Surrogate-model predictions

Formula  Theory  Remark  Interface separation energy [J/m^2]
Co$_2$MnSi(110) deposited on TiS$_3$(10-1)  ML-predicted r²SCAN+rVV10  this method failed a lab check: work of separation  1.8
CuSe$_2$(101) deposited on BaMg$_2$As$_2$(10-11)  ML-predicted r²SCAN+rVV10  this method failed a lab check: work of separation  0.69
TmTl(111) deposited on Fe$_3$Al(111)  ML-predicted r²SCAN+rVV10  -  2.89
ε-GaSe(0001) deposited on BeSe(111)A  ML-predicted r²SCAN+rVV10  -  0.32